Surrogate-model predictions

Compound & Symmetry & System & Functional & Remark & Result \\
\hline
monoclinic HfO2 & P21/c & Na on the Hf sublattice directly beside In at a site normally held by Hf & ML-estimated HSE06 & - & charge-neutral pair binding energy 0.86 eV \\
bixbyite In2O3 & Ia-3 & chlorine interstitial beside interstitial chlorine & ML-HSE06 & - & binding energy when E_F lies at the conduction band's bottom -0.03 eV \\
4H-SiC & P6$_{3}$mc & vacancy-mediated vanadium diffusion on the silicon sublattice, charge state +2 & surrogate DFT-r2SCAN & - & migration barrier 5.59 eV \\
θ-Al2O3 & - & interstitial I atom with charge +1 & surrogate r2SCAN & - & migration barrier 0.36 eV \\
wurtzite GaN & - & substitutional C on the N sublattice next to a N_i interstitial & ML-estimated HSE06 & - & neutral binding energy 2.59 eV \\
wurtzite ZnO & - & complex of Ga in place of one O atom and substitutional N on the O sublattice & ML-estimated HSE06 & shallow levels aren't counted & E_C − ε(+3/+2) 2.14 eV \\
monoclinic ZrO2 & P21/c & nearest-neighbor pair of F at an O site and a Cu atom occupying a Zr site & estimated HSE06 & shallow levels aren't counted & ε(+2/+1) above the valence band maximum 0.24 eV \\
diamond cubic Si & Fd-3m & Na on Si's site next to Pd on Si's site & estimated HSE06 & - & binding energy (positive if they attract) (Na_Si(0) + Pd_Si(0) → Na_Si–Pd_Si(0)) 1.86 eV \\
wurtzite AlN & - & Nb occupying one Al site adjacent to Y on the Al sublattice & ML-predicted HSE06 & shallow levels aren't counted & ε(+2/+1) above the valence band maximum 2.96 eV \\
SiGe, ordered as zinc blende (the real alloy is random) & - & B-on-Si substitution next to the Al-on-Si substitution & surrogate HSE06 & - & complex binding energy, Al_Si(-1) + B_Si(-1) → Al_Si–B_Si(-2) -0.28 eV \\
diamond-cubic Ge & - & As on the Ge sublattice with interstitial Na as its nearest neighbour & surrogate HSE06 & - & binding energy of the neutral pair 0.11 eV \\
α-quartz SiO2 & P3221 & Sc-on-Si substitution immediately neighbouring N on the O sublattice & ML-predicted HSE06 & shallow levels aren't counted & location of ε(-1/-2) above the valence band edge 5.22 eV \\
diamond & - & H_i interstitial next to a Mn interstitial & ML-predicted HSE06 & - & binding energy (positive if they attract) (H_i(0) + Mn_i(+1) → H_i–Mn_i(+1)) 2.88 eV \\